Predictions of a model fitted to DFT for possibly hypothetical materials (not first-principles results).

Calculations on orthorhombic Ba3Sr (Cmcm, no. 63) with ML-DFT-r2SCAN yield a predicted bandgap energy of 0.00 eV.
Calculations on the (101) facet of orthorhombic Zr2Si5Ga (Cmmm, no. 65) with ML-DFT-r2SCAN yield a workfunction of 4.27 eV.